AsPSiZn (I2$_{1}$2$_{1}$2$_{1}$) was studied in ML-DFT (r2SCAN), where its absolute value of the hydrostatic piezoelectric modulus d$_{h}$ equals 0.0 pC/N.
Within ML-DFT (r2SCAN), CaNOSc (Pca2$_{1}$) is found to have an absolute value of the hydrostatic piezoelectric modulus d$_{h}$ of 19.4 pC/N.
Within ML-r2SCAN+rVV10 and r2SCAN, ordered CaHg$_{0.5}$Zn$_{0.5}$Se$_{2}$ (I$\bar{4}$2m) is found to have an absolute value of the hydrostatic piezoelectric modulus d$_{h}$ of 0.3 pC/N.
SbP2 (Pna21) was studied in ML-DFT (r2SCAN), where its absolute value of the hydrostatic piezoelectric modulus d$_{h}$ equals 4.9 pC/N.
IrO$_{3}$Rh (R3c) was studied in ML-PBEsol+U, where its absolute value of the hydrostatic piezoelectric modulus d$_{h}$ equals 1.3 pC/N.
B$_{2}$MgN$_{4}$Pb (I$\bar{4}$2m) was studied in ML-DFT (r2SCAN), where its absolute value of the hydrostatic piezoelectric modulus d$_{h}$ equals 0.0 pC/N.
Within ML-r2SCAN+U and HSE06, CaLaO$_{6}$TmW (P1) is found to have an absolute value of the hydrostatic piezoelectric modulus d$_{h}$ of 1.1 pC/N.
Within ML-DFT (r2SCAN), Al$_{2}$CaGeN$_{4}$ (I$\bar{4}$2m) is found to have an absolute value of the hydrostatic piezoelectric modulus d$_{h}$ of 0.0 pC/N.
Within ML-DFT (r2SCAN), CaCuF$_{6}$Zn (P312) is found to have an absolute value of the hydrostatic piezoelectric modulus d$_{h}$ of 0.2 pC/N.
Bi$_{2}$Hf$_{12}$O$_{47}$Y$_{14}$ (I4mm) was studied in ML-DFT (r2SCAN), where its absolute value of the hydrostatic piezoelectric modulus d$_{h}$ equals 2.5 pC/N.
Within ML-DFT (r2SCAN), Na2CdGe2Se6 (Cc) is found to have an absolute value of the hydrostatic piezoelectric modulus d$_{h}$ of 4.7 pC/N.
Within ML-DFT (r2SCAN), Al$_{2}$O$_{10}$Rb$_{2}$Si$_{3}$ (Fdd2) is found to have an absolute value of the hydrostatic piezoelectric modulus d$_{h}$ of 6.7 pC/N.
BaK$_{2}$S$_{4}$Zn$_{2}$ (P2$_{1}$2$_{1}$2) was studied in ML-r2SCAN+rVV10 and r2SCAN, where its absolute value of the hydrostatic piezoelectric modulus d$_{h}$ equals 0.1 pC/N.
Within ML-r2SCAN and HSE06, Al$_{24}$Cl$_{24}$Nb$_{2}$O$_{27}$Sn (P6$_{3}$) is found to have an absolute value of the hydrostatic piezoelectric modulus d$_{h}$ of 0.6 pC/N.
Within ML-DFT (r2SCAN), IKO$_{3}$ (R3c) is found to have an absolute value of the hydrostatic piezoelectric modulus d$_{h}$ of 38.9 pC/N.
Within ML-r2SCAN+rVV10 and r2SCAN, MgZn4S5 (I-4) is found to have an absolute value of the hydrostatic piezoelectric modulus d$_{h}$ of 0.0 pC/N.
Within ML-DFT (r2SCAN), ordered Cd$_{0.5}$Zn$_{0.5}$S (Cm) is found to have an absolute value of the hydrostatic piezoelectric modulus d$_{h}$ of 0.3 pC/N.
Within ML-DFT (r2SCAN), LaO$_{6}$RbTe$_{2}$ (P6$_{3}$mc) is found to have an absolute value of the hydrostatic piezoelectric modulus d$_{h}$ of 12.5 pC/N.
Within ML-r2SCAN and HSE06, Gd7ErO12 (I212121) is found to have an absolute value of the hydrostatic piezoelectric modulus d$_{h}$ of 0.0 pC/N.
Within ML-DFT (r2SCAN), AgY5S8 (F-43m) is found to have an absolute value of the hydrostatic piezoelectric modulus d$_{h}$ of 0.1 pC/N.
Within ML-DFT (r2SCAN), AgB4F13 (I-4) is found to have an absolute value of the hydrostatic piezoelectric modulus d$_{h}$ of 0.0 pC/N.
Mg$_{3}$SeTe$_{2}$ (Cc) was studied in ML-DFT (r2SCAN), where its absolute value of the hydrostatic piezoelectric modulus d$_{h}$ equals 0.1 pC/N.
Within ML-r2SCAN and HSE06, MgMn$_{5}$O$_{6}$ (P2$_{1}$) is found to have an absolute value of the hydrostatic piezoelectric modulus d$_{h}$ of 1.1 pC/N.
BaCl$_{2}$F$_{8}$ (I$\bar{4}$) was studied in ML-DFT (r2SCAN), where its absolute value of the hydrostatic piezoelectric modulus d$_{h}$ equals 0.0 pC/N.
ordered V$_{4}$Si$_{0.5}$Ge$_{0.5}$S$_{8}$ (F$\bar{4}$3m) was studied in ML-r2SCAN+U and PBEsol+U, where its absolute value of the hydrostatic piezoelectric modulus d$_{h}$ equals 0.2 pC/N.
ordered CdTe$_{0.5}$S$_{0.5}$ (P3m1) was studied in ML-r2SCAN+rVV10 and r2SCAN, where its absolute value of the hydrostatic piezoelectric modulus d$_{h}$ equals 0.9 pC/N.
Within ML-DFT (r2SCAN), P$_{2}$S$_{8}$Te$_{3}$ (P$\bar{4}$n2) is found to have an absolute value of the hydrostatic piezoelectric modulus d$_{h}$ of 1.5 pC/N.
HfSnTe4 (hafnium tin telluride) (Cmc2_1) was studied in ML-r2SCAN+rVV10 and r2SCAN, where its absolute value of the hydrostatic piezoelectric modulus d$_{h}$ equals 7.2 pC/N.
HfVS6 (Pm) was studied in ML-r2SCAN+rVV10 and r2SCAN, where its absolute value of the hydrostatic piezoelectric modulus d$_{h}$ equals 1.4 pC/N.
Ca$_{3}$O$_{5}$Zr (P6$_{3}$mc) was studied in ML-DFT (r2SCAN), where its absolute value of the hydrostatic piezoelectric modulus d$_{h}$ equals 5.8 pC/N.
Ba2YInS5 (Cmc21) was studied in ML-r2SCAN+rVV10 and r2SCAN, where its absolute value of the hydrostatic piezoelectric modulus d$_{h}$ equals 2.8 pC/N.
Within ML-DFT (r2SCAN), HgBeTe2 (Pna21) is found to have an absolute value of the hydrostatic piezoelectric modulus d$_{h}$ of 0.7 pC/N.